Cs4Rh4SbP7S28 (P1) by ML-HSEsol => estimated bandgap 2.31 eV
Zr2O2SeTe (P4/nmm) by ML-G0W0 with spin-orbit coupling => estimated bandgap 1.16 eV
MgHfTeO6 (P42nm) by ML-HSE06 => estimated bandgap 4.45 eV
SnAlAgSe4 (I-4) by ML-G0W0 with spin-orbit coupling => estimated bandgap 2.19 eV